Estimates for ideal, clean interfaces

Pnma Ni2Si(101) on I41/amd ThCl4(100)
functional: ML-estimated r2SCAN+rVV10
remark: this method failed a lab check: work of separation
ideal work of separation (W_sep): 0.4 J m⁻²

cubic Mo3Ga(100) grown on trigonal Ta2C(0001)
functional: ML-estimated r2SCAN+rVV10
ideal work of separation (W_sep): 5.07 J m⁻²

hexagonal LaCu2(10-11) grown on orthorhombic Cu3Sn(001)
functional: ML-estimated r2SCAN+rVV10
ideal work of separation (W_sep): 2.21 J m⁻²

Fm-3m TiC(100) on P2/c LuTaO4(11-1)
functional: ML-estimated r2SCAN+rVV10
remark: this method failed a lab check: work of separation
ideal work of separation (W_sep): 1.07 J m⁻²

RuAl(110) on V2C(110) (ζ-Fe2N structure)
functional: ML-estimated r2SCAN+rVV10
remark: this method has passed no lab check, and failed one on pairs that react
separation work: 4.38 J m⁻²

hexagonal LaZn5(11-21) grown on rutile-type IrO2(100)
functional: ML-estimated r2SCAN+rVV10
ideal work of separation (W_sep): 3.62 J m⁻²

cubic antiperovskite Na3OCl(100) grown on orthorhombic Te2SO7(010)
functional: ML-estimated r2SCAN+rVV10
ideal work of separation (W_sep): 0.6 J m⁻²

Im-3m Mo(100) on I4/mmm Y2BiO2(103)
functional: ML-estimated r2SCAN+rVV10
ideal work of separation (W_sep): 2.56 J m⁻²

RuAl(110) on Ta2O5(111) (B-type pentoxide structure)
functional: ML-estimated r2SCAN+rVV10
remark: this method failed a lab check: a work of adhesion's change between two substrates
separation work: 1.42 J m⁻²

rhombohedral Ni3Se2(10-11) grown on cubic YP(100)
functional: ML-estimated r2SCAN+rVV10
ideal work of separation (W_sep): 1.37 J m⁻²

tetragonal VNi3(112) grown on cubic YPt3(111)
functional: ML-estimated r2SCAN+rVV10
ideal work of separation (W_sep): 4.06 J m⁻²

Fm-3m Au(100) on I4/mmm Ba2ZrO4(110)
functional: ML-estimated r2SCAN+rVV10
remark: this method failed a lab check: work of separation
ideal work of separation (W_sep): 0.94 J m⁻²

t-HfO2(100) grown on t-ZrO2(100)
functional: ML-estimated r2SCAN+rVV10
ideal work of separation (W_sep): 3.61 J m⁻²

cubic ZrN(100) grown on tetragonal TlInSe2(110)
functional: ML-estimated r2SCAN+rVV10
remark: this method failed a lab check: work of separation
ideal work of separation (W_sep): 1.29 J m⁻²

cubic spinel ZnAl2S4(100) grown on trigonal CdAs2O6(10-12)
functional: ML-estimated r2SCAN+rVV10
ideal work of separation (W_sep): 0.74 J m⁻²

orthorhombic RbO(011) grown on half-Heusler YNiSb(110)
functional: ML-estimated r2SCAN+rVV10
ideal work of separation (W_sep): 0.69 J m⁻²